A fitted model's guesses for real and hypothetical materials (not simulated directly).

compound  space group  functional  product of resistivity and electron mean free path along the least favourable axis [×10⁻¹⁶ Ω m²]
Fe3Au2  I4/mmm  ML-r²SCAN  13.3
LaGa3Al2  C2/m  ML-r²SCAN  30.5
Ta2Cu2In  P4/nmm  ML-r²SCAN  42.6
Ra5Hg3Sb  I4/mmm  ML-r²SCAN  90
Ba2Mo2N5  Pmm2  ML-r²SCAN  161
RhS2  P-3m1  ML-r2SCAN+rVV10  15.8
YSc4Al5  P-31m  ML-r²SCAN  27.2
Nb2Rh5Si  Pbam  ML-r²SCAN  24.6
V4WRu5  P4/mmm  ML-r²SCAN  21.3
La2YMg3Sc  P2  ML-r²SCAN  38.7
ZrCuZnSn  Pmmm  ML-r²SCAN  18.2
Zr7Sc3P3Pd2Pt  P4/nmm  ML-r²SCAN  59
La2Ge  I4/mmm  ML-r2SCAN+rVV10  40.0
LaIr2Zn2Th  P4/mmm  ML-r²SCAN  21.8
Nb4InC2S  P-6m2  ML-r²SCAN  44.4
Yb2Fe12P7  P-6  ML-r²SCAN  73
Sr18La12Sc2Zn3Pd10  P4mm  ML-r²SCAN  75
LaY9In2  P4/mmm  ML-r²SCAN  57
TaMn4Al9VW9  Cmmm  ML-r²SCAN  45.0
Ti2FePt9  P4/mmm  ML-r²SCAN  36.2
FeZnGaGe  P42nm  ML-r²SCAN  43.0
Fe2Co6NiRh3  P-3m1  ML-r²SCAN  12.0
Zr3Rh2  P4/mmm  ML-r²SCAN  25.9
Zr2Fe3Co6Sn2Au8  C2/m  ML-r²SCAN  36.1
Nb8FeCo10Si7B2  Amm2  ML-r²SCAN  51
Mg5Ag9  P4/mmm  ML-r²SCAN  11.6
Co2NiPd6  Fmmm  ML-r²SCAN  11.1
OCa3GeSi3  Pmm2  ML-r²SCAN  120
GdCoSi3  I4mm  ML-r²SCAN  25.8
AgAuPbSn4Bi  I-4  ML-r²SCAN  20.7
Mg2NbAl4Au  Immm  ML-r²SCAN  26.3
Ta5Au  Cmmm  ML-r²SCAN  13.7